A fitted model's guesses for materials that may not exist (not calculations).

Task: estimate the ML-r²SCAN result for Zr₀.₆₈Ca₀.₂₂B₀.₁O₀.₅₄₈N₀.₇₈₈ glass (remark: a learned potential made the glass).
Answer: static k value 23.8

Task: estimate the ML-r²SCAN result for Ag₂Mg₂O₅Si (Ibam).
Answer: bulk modulus B 120 GPa

Q: What does ML-r2SCAN with HSE06 band edges give for 6H-SiC(0001̄) contacted by NiSi₂ (remark: this method failed a lab check)?
A: The n-SBH is 1.05 eV.

Task: estimate the ML-r²SCAN result for Mn2Pd5Al (P63/mmc).
Answer: formation enthalpy -0.58 eV atom⁻¹

Q: What does ML-r2SCAN with HSE06 band edges give for a F interstitial (Fᵢ) in AgAuF₄ (silver tetrafluoroaurate) (C2/c) (remark: further charges may be stable)?
A: The acceptor ionization energy (-/0) is 1.37 eV.

Task: estimate the ML-r²SCAN result for β-Ga₂O₃(001) contacted by LaSi₂.
Answer: interface energy per unit area -2.17 J m-2

Task: estimate the ML-r²SCAN result for the (102) surface of Hf2Sc3Ti3Cu4 (P4mm).
Answer: surface energy 1.76 J m-2

Task: estimate the ML-r²SCAN result for a neutral O vacancy in SrGe2O5 (Pnma) (O-rich).
Answer: formation enthalpy 3.33 eV

Q: What does ML-r²SCAN give for Li₁₀P₄S₁₆Zn (P1)?
A: The bulk modulus B is 29.7 GPa.

Task: estimate the ML-r2SCAN with HSE06's shift result for 77SiO₂–23WO₃ glass (mol%) (remark: a learned potential made the glass; this method failed a lab check).
Answer: predicted Tauc gap 4.66 eV

Task: estimate the ML-r²SCAN result for 32.5Ga₂O₃–42.4SnO₂–25.2ZnO glass (mol%) (remark: a learned potential made the glass).
Answer: static k value 13.2

Task: estimate the ML-r2SCAN+rVV10 with HSE06 band edges result for a NaBr(100) (Fm3̄m)/LaAlO₃(101̄4) (R3̄c) heterostructure, fit 2.
Answer: valence band discontinuity ΔEv (positive if higher in NaBr) 0.24 eV

Task: estimate the ML model of a dielectric-dependent hybrid + spin-orbit coupling result for the BiGaO₃–LaAlO₃ heterointerface (substrate: Sr₀.₅Pb₀.₅ZrO₃(001)) (remark: this method failed a lab check).
Answer: valence band discontinuity ΔEv (positive if higher in BiGaO₃) 0.71 eV

Task: estimate the ML-r2SCAN+rVV10 with HSE06 band edges result for Fm-3m LiBr(100) on Cc Cu2SiS3(010).
Answer: valence band discontinuity ΔEv (positive if higher in LiBr) -2.13 eV

Q: What does ML-r2SCAN with HSE06 band edges give for a Sn-for-In substitution (SnIn) in In₄O₉Sb₂ (Pbam) (remark: further charges may be stable)?
A: The (0/+) defect level above the top of the valence band is 2.91 eV.

Task: estimate the ML-r²SCAN result for FrRhF6 (R-3) (remark: without LO-TO splitting).
Answer: highest Γ-point phonon frequency 641 cm-1